According to an ML model of a learned potential, amorphous Mg72Y28 oxynitride with 22% N has a ρ_mass of 3.68 g/cm3.

At the ML model of a learned potential level, amorphous germanium-silicon-selenium-sulfur (36 at.% Ge, 16 at.% Si, 23 at.% Se and 25 at.% S) shows a ρ_mass of 3.42 g/cm3.

According to an ML model of a learned potential, amorphous germanium-arsenic-tellurium-selenium (12 at.% Ge, 12 at.% As, 65 at.% Te and 11 at.% Se) has a ρ_mass of 5.25 g/cm3.

According to an ML model of a learned potential, amorphous Si46Sr35Y19 oxide has a ρ_mass of 3.75 g/cm3.

At the ML model of a learned potential level, amorphous arsenic-antimony-sulfur (21 at.% As, 13 at.% Sb and 66 at.% S) shows a ρ_mass of 3.22 g/cm3.

According to an ML model of a learned potential, amorphous gallium-germanium-antimony-sulfur (15 at.% Ga, 7 at.% Ge, 10 at.% Sb and 68 at.% S) has a ρ_mass of 3.14 g/cm3.

At the ML model of a learned potential level, amorphous Mg47Si24Y15Ta14 oxide shows a ρ_mass of 4.28 g/cm3.

According to an ML model of a learned potential, amorphous Sc63As37 oxynitride with 24% N has a ρ_mass of 4.09 g/cm3.